compound  symmetry  case  functional  remark  (0/-1) acceptor level above the valence band [eV]
CuP3Sr2Zn2  P63/mmc  germanium substitutional on phosphorus  ML-HSE06  further charges may be stable  0.01
ordered Hf0.875Zr0.125O2  P1  niobium substitutional on hafnium  ML-DD-RSH-CAM  further charges may be stable  4.78
Rb2AgNbS4  Fddd  Cr on Nb's site  ML-HSE06  further charges may be stable  1.54
AsGa6In3Sb8  Pm  indium vacancy  ML-r2SCAN+rVV10 with HSE06 band edges  further charges may be stable  0.00
Cd2GdMg3O9Pa  P21/c  cadmium-on-oxygen antisite  ML-HSE06  further charges may be stable  3.65
ordered W0.875Mo0.125Se2  P-6m2  hydrogen in an interstitial position  ML-r2SCAN+rVV10 with HSE06 band edges  further charges may be stable  1.43
CaZn3S4  P-43m  S vacancy  ML-DD-RSH-CAM  further charges may be stable  3.73
AlInTe3  Cc  fluorine substitutional on tellurium  ML-r2SCAN+rVV10 with HSE06 band edges  further charges may be stable  0.71
Ca3HfZr2N6  C2/m  C on N's site  ML-HSE06  further charges may be stable  0.58
GaO4V  Pmc21  gallium-on-oxygen antisite  ML-r2SCAN with HSE06 band edges  further charges may be stable  3.41
O4PdSe  C2/c  boron substitutional on oxygen  ML-HSE06  further charges may be stable  2.05
GeSe3Sn  P21/c  selenium-on-germanium antisite  ML-r2SCAN+rVV10 with HSE06 band edges  further charges may be stable  0.64
La2O5Si  C2/c  niobium substitutional on silicon  ML-DD-RSH-CAM  further charges may be stable  6.40
SrAt2  P-3m1  Li on Sr's site  ML-r2SCAN with HSE06 band edges  further charges may be stable  0.84
LaMg2NbN4  Pmn21  Cu on La's site  ML-HSE06  further charges may be stable  0.90
CuZn2InSe4  I-42m  Cu vacancy  ML-HSE06  further charges may be stable  0.04
CuLa3S7Si  P63  samarium substitutional on copper  ML-r2SCAN with HSE06 band edges  further charges may be stable; 4f levels left out  2.68
BaY2SnSe6  Pnnm  Rh on Y's site  ML-r2SCAN+rVV10 with HSE06 band edges  further charges may be stable  0.85
Sb2Te3  R-3m  C on Sb's site  ML-DD-RSH-CAM  further charges may be stable  0.00
Li3RuH7  P42/mnm  As on Li's site  ML-HSE06  further charges may be stable  3.26
ordered MgTe0.5S0.5  I-42d  bromine substitutional on sulfur  ML-r2SCAN+rVV10 with HSE06 band edges  further charges may be stable  3.30
GeK4Na2Pa2S3Se8  P2/m  sodium vacancy  ML-r2SCAN+rVV10 with HSE06 band edges  further charges may be stable  0.49
BaZr2O5  Pnma  Zr vacancy  ML-r2SCAN with HSE06 band edges  further charges may be stable  1.74
MgS  R3m  sulfur vacancy  ML-r2SCAN with HSE06 band edges  further charges may be stable  4.52